Task: estimate the ML-DFT (r2SCAN) result for Rb₄Ta₁₄V₂Hg₇O₄₉ (P1̄, no. 2).
Answer: effective mass of holes 6.6 m₀

Task: estimate the ML-DFT (r2SCAN) result for MgV₄In₆O₂₀ (P1̄, no. 2).
Answer: effective mass of holes 7.4 m₀

Task: estimate the ML-DFT (r2SCAN) result for BiSbB₃N₃ (P3, no. 143).
Answer: effective mass of holes 0.35 m₀

Q: What does ML-DFT (r2SCAN) give for Na₃CoO₂ (P4₂/mnm, no. 136)?
A: The effective mass of holes is 22.9 m₀.